## Sr2AsN3 (Cmce)
ML-r2SCAN + SOC results
SOC-induced spin-splitting parameter α (conduction band): 0.000 eV Å

## Al4SrS7 (Pmn2_1)
ML-r2SCAN + SOC results
SOC-induced spin-splitting parameter α (conduction band): 0.061 eV Å

## Cs4GaCuO2S (P4/mmm)
ML-r2SCAN + SOC results
SOC-induced spin-splitting parameter α (conduction band): 0.000 eV Å

## AgRhO2 (P6_3/mmc)
ML-r2SCAN + SOC results
SOC-induced spin-splitting parameter α (conduction band): 0.000 eV Å